trigonal AlB$_6$Sb$_2$Rh$_8$Au$_2$ (P3m1) | ML-HSE06 hybrid DFT | predicted band gap 0.00 eV
cubic sodium barium aluminum oxide NaBa$_2$AlO$_4$ (P2$_1$3) | ML-HSE06 hybrid DFT | predicted band gap 5.17 eV